Surrogate-model predictions for known or invented materials

Crystal; Theory; Remark; Electron barrier height [eV]
Pt3Sn on a F-terminated diamond(110) substrate; ML-r²SCAN with HSE06 band edges; this method failed a lab check; 1.2
Ta2AlC on 3C-SiC(001); ML-r²SCAN with HSE06 band edges; this method failed a lab check; 0.3
YC2 on an InAs(001) substrate; ML-r²SCAN with HSE06 band edges; this method failed a lab check; -0.6
CuAl2 on SiGe(001); ML-r²SCAN with HSE06 band edges; this method failed a lab check; 0.7
Ta3B4 on a 4H-SiC(000-1) substrate; ML-r²SCAN with HSE06 band edges; this method failed a lab check; 0.9
Rh on a 6H-SiC(0001) substrate; ML-r²SCAN with HSE06 band edges; this method failed a lab check; 1.7
Y3Au2 on Ga2AsSb(110); ML-r²SCAN with HSE06 band edges; this method failed a lab check; 0.1
TiNi3 on Si(110); ML-r²SCAN with HSE06 band edges; this method failed a lab check; 0.5